Predictions of a model fitted to DFT for possibly hypothetical materials:

Q: What does ML-r²SCAN give for CaYMg2Mo4 (space group R-3m)?
A: The ε$_{2}$ at 5 eV excluding the intraband (Drude) term is 6.67.

Q: What does ML-r²SCAN give for Ni6Pt2Se (space group Cc)?
A: The ε$_{2}$ at 2 eV excluding the intraband (Drude) term is 22.4.